Machine-learning estimates for real and hypothetical materials.

Compound & Space group & Functional & Remark & Result \\
\hline
In$_{3}$RhO$_{6}$ & R3 & ML-HSEsol & - & estimated band gap 2.33 eV \\
Ta–Al–Ti–O–N glass (19.8 at.% Ta, 10.9 at.% Al, 4.6 at.% Ti, 44 at.% O and 20.7 at.% N) & - & ML-HSE06 & a learned potential made the glass & estimated gap with tail states 3.25 eV \\